Machine-learning estimates, not calculations

At the surrogate HSE06 level, the complex formed by Ga at the Sn position and I at the O position in rutile SnO2 in P42/mnm, no. 136 (remark: shallow levels aren't counted) shows a (+1/0) defect level above the top of the valence band of 0.98 eV. At the ML-HSE06 level, Li on Ga's site next to interstitial F in zinc-blende GaAs in F-43m (remark: shallow levels aren't counted) shows a (0/-1) defect level above the top of the valence band of 0.2 eV. According to ML-predicted HSE06, the complex formed by P at the O position and antisite Zn on the Ga sublattice in InGaZnO4 in P2/m, no. 10 (ordered alloy) (remark: shallow levels aren't counted) has a (+4/+2) defect level above the top of the valence band of 1.69 eV. According to ML-estimated HSE06, the complex formed by Li at the Zr position and W at the Hf position in ordered Hf0.5Zr0.5O2 in Pc, no. 7 (ordered alloy) (remark: shallow levels aren't counted) has a (+1/-1) defect level above the top of the valence band of 1.29 eV. According to estimated HSE06, the complex formed by Ga at the Zn position and P at the Zn position in wurtzite ZnO in P63mc, no. 186 (remark: shallow levels aren't counted) has a (+4/+2) defect level above the top of the valence band of 1.33 eV. At the ML-predicted HSE06 level, the complex formed by Se at the O position and interstitial F in quartz (SiO2) in P3221, no. 154 (remark: shallow levels aren't counted) shows a (+3/+2) defect level above the top of the valence band of 0.01 eV. At the surrogate HSE06 level, the complex formed by B at the Hf position and C at the O position in ferroelectric orthorhombic HfO2 (remark: shallow levels aren't counted) shows a (+3/+1) defect level above the top of the valence band of 3.36 eV. According to ML-predicted HSE06, the complex formed by B at the Mg position and Se at the O position in rocksalt MgO (remark: shallow levels aren't counted) has a (+4/+3) defect level above the top of the valence band of 0.18 eV. At the estimated HSE06 level, the complex formed by Sn at the Al position and interstitial Be in 2H-AlN (remark: shallow levels aren't counted) shows a (+1/-1) defect level above the top of the valence band of 4.58 eV. According to ML-predicted HSE06, the complex formed by Ge at the Al position and interstitial Na in alpha-Al2O3 in R-3c, no. 167 (remark: shallow levels aren't counted) has a (0/-2) defect level above the top of the valence band of 7.13 eV. According to ML-HSE06, the complex formed by Cl at the O position and Ti at the Ce position in ceria (CeO2) in Fm-3m, no. 225 (remark: shallow levels aren't counted) has a (+4/+3) defect level above the top of the valence band of 0.41 eV. At the estimated HSE06 level, the complex formed by S at the N position and interstitial Cr in hexagonal GaN (remark: shallow levels aren't counted) shows a (+4/+3) defect level above the top of the valence band of 0.09 eV. At the ML-HSE06 level, the complex formed by the Ga self-interstitial and the Ga self-interstitial in β-Ga2O3 (remark: shallow levels aren't counted) shows a (+4/+2) defect level above the top of the valence band of 3.08 eV. At the estimated HSE06 level, Ge on Si's site next to S on O's site in HfSiO4 in I41/amd (remark: shallow levels aren't counted) shows a (+4/+2) defect level above the top of the valence band of 0.99 eV. According to ML-predicted HSE06, the complex formed by Ba at the Si position and Be at the Si position in 4H-SiC in P63mc, no. 186 (remark: shallow levels aren't counted) has a (-1/-2) defect level above the top of the valence band of 1.53 eV. At the ML-predicted HSE06 level, the complex formed by Zr at the B position and interstitial H in zincblende BN (remark: shallow levels aren't counted) shows a (+2/0) defect level above the top of the valence band of 2.8 eV. According to ML-estimated HSE06, the complex formed by Be at the La position and Y at the La position in rhombohedral LaAlO3 (remark: shallow levels aren't counted) has a (+1/0) defect level above the top of the valence band of 0.58 eV. At the ML-HSE06 level, the complex formed by Ag at the Be position and interstitial H in wurtzite BeO in P63mc, no. 186 (remark: shallow levels aren't counted) shows a (+2/+1) defect level above the top of the valence band of 0.16 eV. At the estimated HSE06 level, the complex formed by Cl at the P position and interstitial Fe in zincblende GaP (remark: shallow levels aren't counted) shows a (+1/0) defect level above the top of the valence band of 1.46 eV. According to estimated HSE06, the complex formed by Pd on a lattice site and interstitial Cu in diamond cubic Si in Fd-3m, no. 227 (remark: shallow levels aren't counted) has a (0/-1) defect level above the top of the valence band of 0.85 eV. According to ML-estimated HSE06, the complex formed by Ga at the Ca position and Se at the F position in alpha-CaF2 (remark: shallow levels aren't counted) has a (+4/+3) defect level above the top of the valence band of 1.37 eV. According to ML-estimated HSE06, the complex formed by Ga at the Zr position and interstitial Ni in monoclinic ZrO2 (remark: shallow levels aren't counted) has a (-2/-3) defect level above the top of the valence band of 5.19 eV. According to estimated HSE06, the complex formed by Al at the Zr position and interstitial Na in ZrSiO4 in I41/amd, no. 141 (remark: shallow levels aren't counted) has a (0/-2) defect level above the top of the valence band of 6.35 eV. At the surrogate HSE06 level, the complex formed by Nb at the B position and Ti at the B position in cubic BAs in F-43m, no. 216 (remark: shallow levels aren't counted) shows a (+2/+1) defect level above the top of the valence band of 0.53 eV. At the surrogate HSE06 level, the complex formed by Li at the W position and Sc at the W position in 2H-WSe2 in P63/mmc, no. 194 (remark: shallow levels aren't counted) shows a (-1/-2) defect level above the top of the valence band of 0.85 eV. According to estimated HSE06, the complex formed by Bi on a lattice site and interstitial Li in diamond-cubic Ge in Fd-3m, no. 227 (remark: shallow levels aren't counted) has a (+2/0) defect level above the top of the valence band of 0.58 eV. According to surrogate HSE06, the complex formed by In at the La position and Sn at the La position in A-type La2O3 (remark: shallow levels aren't counted) has a (+1/-1) defect level above the top of the valence band of 3.63 eV. According to surrogate HSE06, the complex formed by antisite In on the O sublattice and Sr at the In position in bixbyite In2O3 (remark: shallow levels aren't counted) has a (+2/0) defect level above the top of the valence band of 2.36 eV. At the ML-HSE06 level, the complex formed by Li at the Y position and interstitial Na in C-type Y2O3 (remark: shallow levels aren't counted) shows a (+1/0) defect level above the top of the valence band of 0.9 eV. At the ML-predicted HSE06 level, interstitial C next to interstitial K in zinc-blende ZnS in F-43m (remark: shallow levels aren't counted) shows a (+2/+1) defect level above the top of the valence band of 0.6 eV. According to ML-HSE06, the complex formed by Fe at the Si position and Sr at the Si position in Si2N2O in Cmc21, no. 36 (remark: shallow levels aren't counted) has a (-1/-2) defect level above the top of the valence band of 2.58 eV. At the ML-predicted HSE06 level, the complex formed by Sn at the Al position and interstitial F in B3 AlAs (remark: shallow levels aren't counted) shows a (+2/0) defect level above the top of the valence band of 0.12 eV.